formula	space group	case	theory	remark	result
a-La2O3-SnO2-B2O3 (molar ratio 25.9:51.9:22.2)	-	-	ML-r²SCAN+rVV10	a learned potential made the glass	formation energy -2.7 eV/atom
a-Ti0.9Si0.1O2–GaN interface	-	-	ML-r²SCAN with hybrid band edges	a learned potential made the glass; this method failed a lab check	electron barrier 0.8 eV
BaCa4Zr7Ag12	P-62m, hexagonal	vacancy-mediated Ag self-diffusion, path: the easiest	ML-r²SCAN on a learned potential's paths	-	migration barrier 0.7 eV
Ti2Ag3C(0001) surface	P-3m1, trigonal	-	ML-DFT-r2SCAN	-	adsorption energy of CO by r2SCAN -0.4 eV
Sr2NbWO6	P21/c, monoclinic	-	ML-r²SCAN+U	-	formation energy -2.9 eV/atom
LaAsO4	I41/amd	interstitial O	ML-r²SCAN with HSE06 band edges	further charges may be stable	transition level above valence band (+1/0) 1.3 eV
In5AlO4	R-3m, rhombohedral	-	ML-DFT-r2SCAN	-	formation energy -1.5 eV/atom
a-ZnO-P2O5-WO3 (molar ratio 73.7:17:9.4)	-	-	ML-r²SCAN+rVV10	a learned potential made the glass	density 4.7 g/cm³
Li2ZnSi(110) surface	F-43m, cubic	-	ML-r²SCAN+rVV10	-	surface energy 1.0 J/m2
C22H13ClN2	P-1, triclinic	-	ML-r²SCAN+rVV10	-	mean electron effective mass 5 m_e
Ca2Bi2ZnTi3O12	P-42m	(001) surface	ML-DFT-r2SCAN	-	surface energy 0.9 J/m2
CaTiS3/LaScO3 interface on KNb0.25Sb0.75O3(001)	-	-	an ML model of a dielectric-dependent hybrid with spin–orbit coupling	this method failed a lab check	electron barrier from the first layer into the second 2.6 eV
Si2Ga3	Cmcm	(011) surface	ML-DFT-r2SCAN	-	work function 4.5 eV
Ba9Sn3As4O16F12	P31m, trigonal	F_O + O_F antisite pair, charge: 0	ML-DFT-r2SCAN	-	energy to exchange two nearby atoms 1.2 eV
Ca2Mg(HfO3)3	P-62m, hexagonal	temperature: 300	ML-DFT-r2SCAN	-	mean lattice thermal conductivity with one isotope of each element at 300 K by the Boltzmann equation in r2SCAN 3.2 W/(m K)
TaNiB(10-10) surface	P-3m1, trigonal	-	ML-DFT-r2SCAN	-	surface energy 2.9 J/m2